According to ML-r2SCAN+rVV10, InGa3Te4 [P6_3mc] (remark: without LO-TO splitting) has a highest Γ-point phonon frequency of 273 cm-1.

According to ML-r²SCAN, Y2SiO4Se [P-1] (remark: without LO-TO splitting) has a highest Γ-point phonon frequency of 979 cm-1.

At the ML-r2SCAN+rVV10 level, Cs2PtS2 [Immm] (remark: without LO-TO splitting) shows a highest Γ-point phonon frequency of 328 cm-1.

At the ML-HSEsol level, MgCu7Hg8Se16 [P-4m2] (remark: without LO-TO splitting) shows a highest Γ-point phonon frequency of 277 cm-1.

According to ML-r²SCAN, Sb8S3 [R-3m] (remark: without LO-TO splitting) has a highest Γ-point phonon frequency of 237 cm-1.

According to ML-HSE06+D3, Li6AgSn6BiS11 [Pm] (remark: without LO-TO splitting) has a highest Γ-point phonon frequency of 405 cm-1.

According to ML-r2SCAN+rVV10, SnGeTe2 [Pm] (remark: without LO-TO splitting) has a highest Γ-point phonon frequency of 146 cm-1.

At the ML-r2SCAN+U level, Ba3FeNb2O9 [P-3m1] (remark: without LO-TO splitting) shows a highest Γ-point phonon frequency of 777 cm-1.

At the ML-r2SCAN+rVV10 level, BC2N [Cm] (remark: without LO-TO splitting) shows a highest Γ-point phonon frequency of 1586 cm-1.

At the ML-r2SCAN+rVV10 level, CsDySb2Te5 [Pnma] (remark: without LO-TO splitting) shows a highest Γ-point phonon frequency of 181 cm-1.

According to ML-r²SCAN, K3PrDy2S6 [R3] (remark: without LO-TO splitting) has a highest Γ-point phonon frequency of 278 cm-1.

At the ML-r²SCAN level, YAg2BiO2Se2 [P4mm] (remark: without LO-TO splitting) shows a highest Γ-point phonon frequency of 466 cm-1.